{"formula": "CdTe/Hg0.6875Zn0.3125Se0.0625Te0.9375 heterojunction grown on In0.625Ga0.375Sb(001)", "xc": "ML-HSE06 + SOC", "remark": "this method failed a lab check", "conduction band discontinuity ΔE_c (positive if higher in the second layer) [eV]": -0.77}
{"formula": "Si1−xGex (x = 0.9375)/InxGa1−xAs (x = 0.1875) heterojunction grown on GaAs(001)", "xc": "ML-HSE06 + SOC", "remark": "this method failed a lab check", "conduction band discontinuity ΔE_c (positive if higher in the second layer) [eV]": -0.19}
{"formula": "Al0.0625Ga0.9375As0.5Sb0.5/In0.75Ga0.25As on InP(110)", "xc": "ML-HSE06 + SOC", "remark": "this method failed a lab check", "conduction band discontinuity ΔE_c (positive if higher in the second layer) [eV]": -0.58}
{"formula": "InSb/ZnS1−xTex (x = 0.1875) heterojunction grown on GaAs(001)", "xc": "ML-HSE06 + SOC", "remark": "this method failed a lab check", "conduction band discontinuity ΔE_c (positive if higher in the second layer) [eV]": 0.61}
{"formula": "Si1−xGex (x = 0.21875)/Si1−xGex (x = 0.75) heterojunction grown on Si0.75Ge0.25(110)", "xc": "ML-HSE06 + SOC", "remark": "this method failed a lab check", "conduction band discontinuity ΔE_c (positive if higher in the second layer) [eV]": 0.16}
{"formula": "In0.5625Al0.1875Ga0.25As/InAs on In0.75Al0.25As(001)", "xc": "ML-HSE06 + SOC", "remark": "this method failed a lab check", "conduction band discontinuity ΔE_c (positive if higher in the second layer) [eV]": -0.30}
{"formula": "In0.4375Al0.5625As0.5625P0.4375/In0.6875Ga0.3125As0.3125P0.6875 heterojunction grown on InP(001)", "xc": "ML-HSE06 + SOC", "remark": "this method failed a lab check", "conduction band discontinuity ΔE_c (positive if higher in the second layer) [eV]": -0.53}
{"formula": "In0.75Ga0.25As0.625P0.375/In0.5625Al0.4375As on GaAs(001)", "xc": "ML-HSE06 + SOC", "remark": "this method failed a lab check", "conduction band discontinuity ΔE_c (positive if higher in the second layer) [eV]": 0.40}
{"formula": "In0.25Al0.625Ga0.125N/MgxZn1−xO (x = 0.125) heterojunction grown on GaN(10−10)", "xc": "ML-HSE06 + SOC", "remark": "this method failed a lab check", "conduction band discontinuity ΔE_c (positive if higher in the second layer) [eV]": -0.19}
{"formula": "In0.125Al0.75Ga0.125N/MgxZn1−xO (x = 0.3125) heterojunction grown on AlN(0001)", "xc": "ML-HSE06 + SOC", "remark": "this method failed a lab check", "conduction band discontinuity ΔE_c (positive if higher in the second layer) [eV]": -0.42}
{"formula": "In0.125Al0.1875Ga0.6875P/Al0.25Ga0.75As0.75Sb0.25 on Al0.625Ga0.375P(001)", "xc": "ML-HSE06 + SOC", "remark": "this method failed a lab check", "conduction band discontinuity ΔE_c (positive if higher in the second layer) [eV]": -0.10}
{"formula": "In0.1875Al0.75Ga0.0625As0.1875P0.8125/GaAs1−xPx (x = 0.0625) heterojunction grown on InP(001)", "xc": "ML-HSE06 + SOC", "remark": "this method failed a lab check", "conduction band discontinuity ΔE_c (positive if higher in the second layer) [eV]": -0.20}
{"formula": "CdS0.6875Se0.3125/ZnS0.25Te0.75 on In0.375Al0.625As(001)", "xc": "ML-HSE06 + SOC", "remark": "this method failed a lab check", "conduction band discontinuity ΔE_c (positive if higher in the second layer) [eV]": 1.10}
{"formula": "Si0.84375Ge0.15625/Ba on GaAs(110)", "xc": "ML-HSE06 + SOC", "remark": "this method failed a lab check", "conduction band discontinuity ΔE_c (positive if higher in the second layer) [eV]": 0.11}
{"formula": "In0.6875Ga0.3125As0.8125P0.1875/AlAs heterojunction grown on GaAs(110)", "xc": "ML-HSE06 + SOC", "remark": "this method failed a lab check", "conduction band discontinuity ΔE_c (positive if higher in the second layer) [eV]": 0.47}
{"formula": "In0.25Al0.4375Ga0.3125N/AlxGa1−xN (x = 0.875) heterojunction grown on AlN(0001)", "xc": "ML-HSE06 + SOC", "remark": "this method failed a lab check", "conduction band discontinuity ΔE_c (positive if higher in the second layer) [eV]": 1.50}
{"formula": "In0.3125Ga0.6875As0.75Sb0.25/In0.125Ga0.875As0.4375Sb0.5625 heterojunction grown on In0.375Al0.625P(001)", "xc": "ML-HSE06 + SOC", "remark": "this method failed a lab check", "conduction band discontinuity ΔE_c (positive if higher in the second layer) [eV]": 0.25}
{"formula": "Al0.6875Ga0.3125As0.6875P0.3125/InxAl1−xP (x = 0.8125) heterojunction grown on GaAs(001)", "xc": "ML-HSE06 + SOC", "remark": "this method failed a lab check", "conduction band discontinuity ΔE_c (positive if higher in the second layer) [eV]": -0.04}
{"formula": "In0.75Ga0.25As0.5625P0.4375/AlAs1−xSbx (x = 0.375) heterojunction grown on InP(001)", "xc": "ML-HSE06 + SOC", "remark": "this method failed a lab check", "conduction band discontinuity ΔE_c (positive if higher in the second layer) [eV]": 0.73}
{"formula": "AlxGa1−xAs (x = 0.8125)/AlAs1−xPx (x = 0.3125) heterojunction grown on GaAs(110)", "xc": "ML-HSE06 + SOC", "remark": "this method failed a lab check", "conduction band discontinuity ΔE_c (positive if higher in the second layer) [eV]": -0.20}
{"formula": "In0.25Ga0.75As0.75Sb0.25/InAs1−xPx (x = 0.3125) heterojunction grown on GaSb(001)", "xc": "ML-HSE06 + SOC", "remark": "this method failed a lab check", "conduction band discontinuity ΔE_c (positive if higher in the second layer) [eV]": -0.04}
{"formula": "AlxGa1−xN (x = 0.75)/In0.3125Al0.4375Ga0.25N heterojunction grown on AlN(0001)", "xc": "ML-HSE06 + SOC", "remark": "this method failed a lab check", "conduction band discontinuity ΔE_c (positive if higher in the second layer) [eV]": -1.44}
{"formula": "CdxMg1−xS (x = 0.3125)/GaAs1−xPx (x = 0.375) heterojunction grown on GaAs(001)", "xc": "ML-HSE06 + SOC", "remark": "this method failed a lab check", "conduction band discontinuity ΔE_c (positive if higher in the second layer) [eV]": 0.10}
{"formula": "Si/GaAs1−xPx (x = 0.1875) heterojunction grown on Si(001)", "xc": "ML-HSE06 + SOC", "remark": "this method failed a lab check", "conduction band discontinuity ΔE_c (positive if higher in the second layer) [eV]": 0.45}